# A fitted model's guesses

* Mg10Zn2Fe3Re6Si6 (C2/m): ML-r²SCAN interband imaginary permittivity ε″ at 0.75 eV 25
* NbRhIrTi (#119): ML-r²SCAN interband imaginary permittivity ε″ at 0.75 eV 29
* LaY2Se4 (Cmcm): ML-r²SCAN interband imaginary permittivity ε″ at 0.75 eV 9
* Sr2Ag3InGe4 (P-4m2): ML-r²SCAN interband imaginary permittivity ε″ at 0.75 eV 29
* Sc4Ru2RhIn (#166): ML-r²SCAN interband imaginary permittivity ε″ at 0.75 eV 64
* Sc4Pt5Al (#123): ML-r²SCAN interband imaginary permittivity ε″ at 0.75 eV 33
* CuS2Se4 (P-1): ML-r²SCAN+rVV10 interband imaginary permittivity ε″ at 0.75 eV 9
* YFeTcO2 (I-4m2): ML-r²SCAN interband imaginary permittivity ε″ at 0.75 eV 15
* ScCoNiGa (#216): ML-r²SCAN interband imaginary permittivity ε″ at 0.75 eV 24
* TbHfSn2RuRh (P-6m2): ML-r²SCAN interband imaginary permittivity ε″ at 0.75 eV 27
* Nb4C2MoAs (#187): ML-r²SCAN interband imaginary permittivity ε″ at 0.75 eV 55
* ScZr4Te8 (R-3m): ML-r²SCAN interband imaginary permittivity ε″ at 0.75 eV 8
* Pd3HgAu4 (#67): ML-r²SCAN interband imaginary permittivity ε″ at 0.75 eV 35
* CoNi (C2/m): ML-r²SCAN interband imaginary permittivity ε″ at 0.75 eV 39
* NbNi5 (P-4m2): ML-r²SCAN interband imaginary permittivity ε″ at 0.75 eV 66
* Sc4C2SSe (P-6m2): ML-r²SCAN interband imaginary permittivity ε″ at 0.75 eV 1.5
* Ca2C2Rh3Te4 (#69): ML-r²SCAN interband imaginary permittivity ε″ at 0.75 eV 13
* Mn2Si2B8W7 (#12): ML-r²SCAN interband imaginary permittivity ε″ at 0.75 eV 61
* IrRuGaAl (F-43m): ML-r²SCAN interband imaginary permittivity ε″ at 0.75 eV 8
* Nb7VNi7Rh3 (#63): ML-r²SCAN interband imaginary permittivity ε″ at 0.75 eV 69
* La2InZn (#123): ML-r²SCAN interband imaginary permittivity ε″ at 0.75 eV 30
* InGa6Al (#123): ML-r²SCAN interband imaginary permittivity ε″ at 0.75 eV 117
* MgZrCuCd (#99): ML-r²SCAN interband imaginary permittivity ε″ at 0.75 eV 43
* BaGe2Sb2 (#139): ML-r²SCAN+rVV10 interband imaginary permittivity ε″ at 0.75 eV 16
* CaLa4Zn10Ag5Au12 (#38): ML-r²SCAN interband imaginary permittivity ε″ at 0.75 eV 68
* N4Au5In (#123): ML-r²SCAN interband imaginary permittivity ε″ at 0.75 eV 16
* Cu3Ru4Se12 (#204): ML-r²SCAN+U interband imaginary permittivity ε″ at 0.75 eV 14
* TiZnAl4 (#65): ML-r²SCAN interband imaginary permittivity ε″ at 0.75 eV 43
* HfZrCo4Si2 (#123): ML-r²SCAN interband imaginary permittivity ε″ at 0.75 eV 10
* Mg2NbIr3 (#65): ML-r²SCAN interband imaginary permittivity ε″ at 0.75 eV 44
* PdZn5Si2 (#71): ML-r²SCAN interband imaginary permittivity ε″ at 0.75 eV 48
* Ag2InGa2 (#12): ML-r²SCAN interband imaginary permittivity ε″ at 0.75 eV 58